Estimates for ideal, clean interfaces

Na₃Sb (10-10) with a FeSn (0001) overlayer; ML-r2SCAN+rVV10 (remark: this method failed a lab check: work of separation); work of separation: 0.72 J/m²
Ce (001) on SrMoO₄ (112); ML-r2SCAN+rVV10 (remark: this method failed a lab check: a work of adhesion's change between two substrates); work of separation: 2.07 J/m²
β-Co (111) with a VB₂ (10-12) overlayer; ML-r2SCAN+rVV10; work of separation: 4.22 J/m²
CsPbCl₃ (100) with a rhombohedral Al₂O₃ (0001) overlayer; ML-r2SCAN+rVV10; work of separation: 1.09 J/m²
BiAlO₃ (11-20) with a ZrW₂ (110) overlayer; ML-r2SCAN+rVV10 (remark: this method failed a lab check: work of separation); work of separation: 4.41 J/m²
HfRu (100) with a Cu₃Al (001) overlayer; ML-r2SCAN+rVV10; work of separation: 4.02 J/m²
CoAl (110) on MoN (10−10); ML-r2SCAN+rVV10 (remark: this method has passed no lab check, and failed one on pairs that react); work of separation: 3.01 J/m²
Zr₂N₂S (0001) with a B₆As (0001) overlayer; ML-r2SCAN+rVV10; work of separation: 2.91 J/m²